Machine-learning estimates for real and hypothetical materials (not simulated directly)

Within ML-DFT (r2SCAN), LaSi on Al2O3 (remark: a learned potential made the glass) is found to have an unrelaxed interfacial separation energy per unit area of 2.40 J/m^2.

Mn3Zr on ZrO2 was studied in ML-DFT (r2SCAN) (remark: a learned potential made the glass), where its unrelaxed interfacial separation energy per unit area equals 3.62 J/m^2.

Within ML-DFT (r2SCAN), Au3Ru on Al2O3 (remark: a learned potential made the glass) is found to have an unrelaxed interfacial separation energy per unit area of 0.58 J/m^2.

TiTl on HfSiO4 was studied in ML-DFT (r2SCAN) (remark: a learned potential made the glass), where its unrelaxed interfacial separation energy per unit area equals 0.61 J/m^2.

Within ML-DFT (r2SCAN), Ta3Sb on SiO2 (remark: a learned potential made the glass) is found to have an unrelaxed interfacial separation energy per unit area of 0.45 J/m^2.

Within ML-DFT (r2SCAN), Al3Sr on amorphous Al2O3 (remark: a learned potential made the glass) is found to have an unrelaxed interfacial separation energy per unit area of 1.55 J/m^2.

Within ML-DFT (r2SCAN), Pt3Nb on HfO2, with 4.5 O/nm² at the interface (remark: a learned potential made the glass) is found to have an unrelaxed interfacial separation energy per unit area of 3.40 J/m^2.

Within ML-DFT (r2SCAN), MoNb on amorphous SiO2 (remark: a learned potential made the glass) is found to have an unrelaxed interfacial separation energy per unit area of 2.02 J/m^2.

W3Ru on HfSiO4 was studied in ML-DFT (r2SCAN) (remark: a learned potential made the glass), where its unrelaxed interfacial separation energy per unit area equals 1.64 J/m^2.

Within ML-DFT (r2SCAN), crystalline NiW on Al2O3, with 4.5 O/nm² at the interface (remark: a learned potential made the glass) is found to have an unrelaxed interfacial separation energy per unit area of 2.13 J/m^2.

Within ML-DFT (r2SCAN), largely disordered RhZr on amorphous HfSiO4 with 4.5 O/nm² between them (remark: a learned potential made the glass) is found to have an unrelaxed interfacial separation energy per unit area of 2.57 J/m^2.

Within ML-DFT (r2SCAN), crystalline Nb3HfN4 on ZrO2 (remark: a learned potential made the glass) is found to have an unrelaxed interfacial separation energy per unit area of 2.34 J/m^2.

Within ML-DFT (r2SCAN), Ba3Ni on ZrO2 (remark: a learned potential made the glass) is found to have an unrelaxed interfacial separation energy per unit area of 2.74 J/m^2.

crystalline ZrC on amorphous ZrO2 was studied in ML-DFT (r2SCAN) (remark: a learned potential made the glass), where its unrelaxed interfacial separation energy per unit area equals 2.08 J/m^2.

Within ML-DFT (r2SCAN), ReRu on HfO2 (remark: a learned potential made the glass) is found to have an unrelaxed interfacial separation energy per unit area of 2.19 J/m^2.

Within ML-DFT (r2SCAN), largely disordered Au3Ca on SiO2 (remark: a learned potential made the glass) is found to have an unrelaxed interfacial separation energy per unit area of 1.43 J/m^2.